Estimates, from a fitted model

Columns: ML-estimated compression modulus [GPa]; ML-estimated volume per atom [Å³]; ML-estimated Debye temperature [kelvin]; ML-estimated hardness H [GPa]; ML-estimated highest Raman-active frequency [cm⁻¹]
Ge<sub>4</sub>N<sub>9</sub> is 275, 8.66, 890, 29, 1100
ReScCoAl is 170, 14.97, 383, 9, 370
SrZrF<sub>6</sub> is 40.7, 16.00, 298, 2.6, 610
Al<sub>6</sub>PdO<sub>11</sub> is 211, 9.32, 788, 18, 830
K2Li14Ti3O14 is 76, 10.26, 644, 4.6, 790
SrAl<sub>2</sub>(TiO<sub>4</sub>)<sub>2</sub> is 85, 14.12, 467, 7.4, 950
Na<sub>4</sub>Ge<sub>24</sub> (No. 63) is 58, 22.1, 286, 3.6, 280
Sc<sub>1.59</sub>Zr<sub>0.3</sub>F<sub>2.41</sub> is 87, 14.12, 466, 6.1, 500
Mo<sub>0.01</sub>S<sub>0.99</sub>N (No. 14) is 9.0, 17.60, 197, 0.8, 1200
CdTe<sub>7</sub>I<sub>3</sub> is 21.1, 35.3, 134, 0.9, 180
Mn<sub>2</sub>ZrO<sub>4</sub> is 146, 12.04, 483, 7.2, 670
MnRu<sub>6</sub>O<sub>13</sub> is 250, 10.48, 512, 14, 730
Li<sub>5</sub>Zr<sub>2</sub>CuF<sub>15</sub> is 57, 10.81, 449, 3.4, 680
Sc<sub>10.98</sub>Cu<sub>0.02</sub>Ge<sub>10</sub> (No. 139) is 97, 19.13, 416, 5.0, 270
Sc<sub>5</sub>Ti<sub>5</sub>O<sub>17</sub> is 195, 11.08, 656, 11, 810
Rb<sub>2</sub>Li<sub>4</sub>SnGe<sub>3</sub>O<sub>11</sub> is 59, 13.53, 390, 4.0, 860